monoclinic Bi₂Ba₃Sb₄ (C2/m, no. 12) by ML-r2SCAN+rVV10 => interband ε2 (0.75 eV) 24.3
tetragonal RhRuBa₂Ge₂ (P4̄m2, no. 115) by ML-r2SCAN+rVV10 => interband ε2 (0.75 eV) 16.5
CrTe (P63/mmc) by ML-DFT (r2SCAN) => interband ε2 (0.75 eV) 23.6
Rh5InAl4 (P4/mmm) by ML-DFT (r2SCAN) => interband ε2 (0.75 eV) 26.2
tetragonal Ga₈Zn₂₉La₉ (P4̄, no. 81) by ML-DFT (r2SCAN) => interband ε2 (0.75 eV) 57
cubic Pd₄HfCa (F4̄3m, no. 216) by ML-DFT (r2SCAN) => interband ε2 (0.75 eV) 53
rhombohedral ordered Zn₃In₀.₅Ga₀.₅ (R3̄, no. 148) by ML-DFT (r2SCAN) => interband ε2 (0.75 eV) 87
tetragonal Sc₂SrGe₂ (P4/mbm, no. 127) by ML-DFT (r2SCAN) => interband ε2 (0.75 eV) 20.8
rhombohedral Be₃Ca (R3̄m, no. 166) by ML-DFT (r2SCAN) => interband ε2 (0.75 eV) 43.0
hexagonal NiCu₃In₃Po₃ (P6₃mc, no. 186) by ML-r2SCAN+rVV10 => interband ε2 (0.75 eV) 30.6
tetragonal Rh₂Ni₄Sc₇Mg (P4̄2₁m, no. 113) by ML-DFT (r2SCAN) => interband ε2 (0.75 eV) 44.8
orthorhombic Ir₈CoGa₃MnCa₂ (Cmmm, no. 65) by ML-DFT (r2SCAN) => interband ε2 (0.75 eV) 49.2
CaInAl2 (Pnma) by ML-DFT (r2SCAN) => interband ε2 (0.75 eV) 35.2
Mg4Nb5Al (P4/mmm) by ML-DFT (r2SCAN) => interband ε2 (0.75 eV) 47.2
rhombohedral UAgSrGe₂ (R3m, no. 160) by ML-DFT (r2SCAN) => interband ε2 (0.75 eV) 14.6
Y3As2Te (P-3m1) by ML-DFT (r2SCAN) => interband ε2 (0.75 eV) 4.36
orthorhombic GaZnCuRu (Pmmm, no. 47) by ML-DFT (r2SCAN) => interband ε2 (0.75 eV) 23.0
monoclinic Mo₂Te₃ (C2/m, no. 12) by ML-DFT (r2SCAN) => interband ε2 (0.75 eV) 16.8
tetragonal In₂Sc₂Si₂C (I4/mmm, no. 139) by ML-DFT (r2SCAN) => interband ε2 (0.75 eV) 33.6
orthorhombic InZnIrBa (Cmc2₁, no. 36) by ML-DFT (r2SCAN) => interband ε2 (0.75 eV) 41.3
orthorhombic CrWAs₂ (Imm2, no. 44) by ML-DFT (r2SCAN) => interband ε2 (0.75 eV) 27.3
Zr6RuRh5 (Cmmm) by ML-DFT (r2SCAN) => interband ε2 (0.75 eV) 33.5
trigonal RhRu₇InZn₂Li (P3̄m1, no. 164) by ML-DFT (r2SCAN) => interband ε2 (0.75 eV) 68
tetragonal AgNi₃La₂Si₄ (P4̄m2, no. 115) by ML-DFT (r2SCAN) => interband ε2 (0.75 eV) 33.6